Machine-learning estimates, not calculations

ML-predicted r2SCAN+rVV10 predicts that the Pd(111)/BaO(110) interface (remark: this method failed a lab check: a work of adhesion's change between two substrates) has a work of separation of 1.4 J/m². ML-predicted r2SCAN+rVV10 gives Fm-3m NiO(100) on R-3m CuFeO2(01-12) a work of separation of 1.91 J/m². ML-predicted r2SCAN+rVV10 gives Cmmm Ta5B6(010) on Pm-3m ScRh3(110) a work of separation of 5.68 J/m². ML-predicted r2SCAN+rVV10 predicts that P63/mmc Ru(10-10) on C2/m BiSe2(10-1) (remark: this method failed a lab check: work of separation) has a work of separation of 2.92 J/m².